Rough figures, taken from calculations and perturbed at random

baddeleyite-type HfO2, Sn_Hf–S_O pair
functional: approximate HSE
remark: S_O–Sn_Hf(+8) has rearranged away from the named sites; the host may rearrange around S_O–Sn_Hf(+8); S_O–Sn_Hf(+8) may not be converged; the host may rearrange around S_O–Sn_Hf(+6); S_O–Sn_Hf(+6) may not be converged; a level of S_O–Sn_Hf may be missing
Ec − ε(8+/6+): 5.41 eV

4H-SiC, H_i–Si_C pair
functional: approximate HSE
pair binding energy (positive = bound) for Fermi energy at mid-gap: 0.73 eV